Rough figures, taken from calculations and perturbed at random

At the approximate HSE06 level, F on O's site next to Hf on Al's site in α-Al2O3 [R-3c] (remark: some electrons of F_O–Hf_Al(-3) may be the host's own; some electrons of F_O–Hf_Al(-4) may be the host's own) shows a transition level ε(3-/4-) measured from the VBM of 7.73 eV.